Approximate values: calculated results with some random noise added.

Evaluating the energy of partitioning from In₀.₅Ga₀.₅As into In₀.₅Al₀.₅As for substitutional O on the As site at the In₀.₅Al₀.₅As/In₀.₅Ga₀.₅As(001) interface (1.44×10¹⁴ per cm²) with approximate r2SCAN meta-GGA gives about -1.01 eV.
The predicted partition energy ΔE_part (in Ge relative to in Si) for In replacing Ge or Si at the interface between Ge and the Si(110) substrate (1.59×10¹⁴ per cm²), using approximate HSE06 hybrid DFT, is about -0.5 eV.
For a substitutional Be impurity (Ge or Si site) at the Si₀.₇₅Ge₀.₂₅-on-Si(110) interface (1.19×10¹⁴ per cm²) (remark: the alloy is an ordered stand-in), we find the approximate r2SCAN meta-GGA partition energy ΔE_part (Si₀.₇₅Ge₀.₂₅ − Si) to be about -0.23 eV.
Method: approximate r2SCAN meta-GGA; property: energy of partitioning from InP into In₀.₅Al₀.₅As; structure: interstitial F at the In₀.₅Al₀.₅As/InP(001) interface (1.43×10¹⁴ per cm²); value: -0.55 eV.
With the approximate r2SCAN meta-GGA functional, the energy of partitioning from GaAs into In₀.₅Ga₀.₅P for the O-on-As or O-on-P substitutional defect at the interface of In₀.₅Ga₀.₅P on (001) GaAs (1.56×10¹⁴ per cm²) works out to -0.7 eV.
For Se in place of Ge or Si at the interface of Si on Si0.75Ge0.25(001) (1.66×10¹⁴ per cm²) (remark: the alloy is an ordered stand-in), we find the approximate r2SCAN meta-GGA energy of transfer from bulk Si₀.₇₅Ge₀.₂₅ to bulk silicon to be about 0.00 eV.
Note on Mn_Al, Mn_Ga or Mn_In at the In₀.₅Al₀.₅As/In₀.₅Ga₀.₅As(001) interface (1.44×10¹⁴ per cm²): energy of partitioning from In₀.₅Ga₀.₅As into In₀.₅Al₀.₅As with approximate r2SCAN meta-GGA is 0.20 eV.
With approximate r2SCAN meta-GGA, the energy of partitioning from GaAs into AlAs for the Si-on-Al or Si-on-Ga substitutional defect at the interface of AlAs on (001) GaAs (1.56×10¹⁴ per cm²) is 0.0 eV.
The approximate r2SCAN meta-GGA functional places the energy of partitioning from GaN into AlN for Mn in place of Al or Ga at the interface of AlN on GaN(0001) (2.85×10¹⁴ per cm²) (remark: a nearly equal site gives another shift) at about -0.08 eV.
Going by approximate HSE06 hybrid DFT, the partition energy ΔE_part (Si₀.₅Ge₀.₅ − Si) for O (interstitial) at the boundary between the Si₀.₅Ge₀.₅ layer and the underlying Si(111) (1.95×10¹⁴ per cm²) (remark: the alloy is an ordered stand-in) should be about -0.33 eV.
Based on approximate HSE06 hybrid DFT, the partition energy ΔE_part (Si₀.₇₅Ge₀.₂₅ − Si) for Te in place of Ge or Si at the interface of Si0.75Ge0.25 on Si(110) (1.19×10¹⁴ per cm²) (remark: the alloy is an ordered stand-in) is estimated at -0.08 eV.
For a system consisting of P replacing Ge or Si at the interface between Ge and the Si(111) substrate (1.95×10¹⁴ per cm²), the approximate HSE06 hybrid DFT partition energy ΔE_part (in Ge relative to in Si) is 0.35 eV.
